Estimates from a network trained on simulations for known or invented materials (not simulated directly)

[ML-DFT-r2SCAN] ScAl16N17 [Cmcm, No. 63]: predicted volumetric deformation potential of the energy gap = -3.76 eV
[ML-DFT-r2SCAN] barium cobaltite [C2/m, No. 12]: predicted volumetric deformation potential of the energy gap = 1.78 eV